Estimated by a model fitted to DFT

the face-centered cubic Pt(100)/orthorhombic Bi₂MoO₆(110) interface was studied in ML-predicted r2SCAN+rVV10 (remark: this method failed a lab check: work of separation), where its W_sep equals 1.2 J m-2.